Al2AuCuO4 in P-6m2, v_O^{0}, O-rich | ML-r2SCAN meta-GGA | change in net magnetisation: 0.0 μ_B
AlIn7P8 in F-43m, v_Al^{0}, Al-rich | ML-r2SCAN+rVV10 | change in net magnetisation: 1.2 μ_B
RhV in Cmmm, Va_V^{0}, V-rich | ML-r2SCAN meta-GGA | change in net magnetisation: 1.6 μ_B
O5TiY2 in Pnma, v_O^{0}, O-rich | ML-r2SCAN+U | change in net magnetisation: 0.0 μ_B